Surrogate-model predictions

ML-estimated r2SCAN+rVV10 run on face-centered cubic Ag(110) on a tetragonal Sr4As2O(001) substrate (remark: this method failed a lab check: work of separation) finished: work of separation = 1.1 J/m^2
ML-estimated r2SCAN+rVV10 run on orthorhombic BiF3(101) on a hexagonal CaAgP(10-10) substrate finished: work of separation = 1.8 J/m^2
ML-estimated r2SCAN+rVV10 run on fcc Cu(110) on a rhombohedral UO2F2(0001) substrate (remark: this method failed a lab check: work of separation) finished: work of separation = 1 J/m^2
ML-estimated r2SCAN+rVV10 run on L12 NbIr3(100) on a rhombohedral Ni3C(10-14) substrate finished: work of separation = 4.9 J/m^2
ML-estimated r2SCAN+rVV10 run on orthorhombic YSi(001) on a tetragonal TaO2(100) substrate finished: work of separation = 1.3 J/m^2
ML-estimated r2SCAN+rVV10 run on tetragonal ZrSiSe(001) on a β-TeO3(01-12) substrate (remark: this method failed a lab check: work of separation) finished: work of separation = 1.1 J/m^2
ML-estimated r2SCAN+rVV10 run on CuZn(110) bonded to Ti-terminated 211 MAX-type Ti2AlN(0001) (remark: this method has passed no lab check, and failed one on pairs that react) finished: work of separation = 4.2 J/m^2
ML-estimated r2SCAN+rVV10 run on hexagonal NbAu2(10-10) on a cubic SiC2N4(111) substrate (remark: this method failed a lab check: work of separation) finished: work of separation = 2 J/m^2
ML-estimated r2SCAN+rVV10 run on Cmce CoGe2(110) on P4/nmm CuMnAs(100) finished: work of separation = 2.6 J/m^2
ML-estimated r2SCAN+rVV10 run on tetragonal Ta2B(001) on a hexagonal Mg(0001) substrate finished: work of separation = 2.5 J/m^2
ML-estimated r2SCAN+rVV10 run on cubic LaPt2(100) on a L12 ScRh3(100) substrate finished: work of separation = 3.8 J/m^2
ML-estimated r2SCAN+rVV10 run on rhombohedral TlErS2(0001) on a rock-salt LiF(100) substrate finished: work of separation = 0.2 J/m^2
ML-estimated r2SCAN+rVV10 run on Fm-3m Au(110) on Pnma BaCl2(001) (remark: this method failed a lab check: work of separation) finished: work of separation = 0.6 J/m^2
ML-estimated r2SCAN+rVV10 run on P63/mmc Ho(10-10) on R-3m B13C2(01-15) finished: work of separation = 4.2 J/m^2
ML-estimated r2SCAN+rVV10 run on fcc Rh(111) on a palmierite-type Sr3V2O8(0001) substrate (remark: this method failed a lab check: work of separation) finished: work of separation = 0.8 J/m^2
ML-estimated r2SCAN+rVV10 run on rhombohedral As(0001) on a rhombohedral PdCoO2(01-12) substrate finished: work of separation = 0.8 J/m^2